Machine-learning estimates for known or invented materials

We ran ML-r2SCAN on SrAsGe<sub>2</sub> (P4/mmm, #123) and found that its magnetization M is 0.000 μ_B/atom.
When GaWCo<sub>2</sub>O<sub>6</sub> (P1, #1) (at 300 K) is calculated with ML-r2SCAN+U, the tunnelling contribution as a percentage of thermal conductivity is 7.2.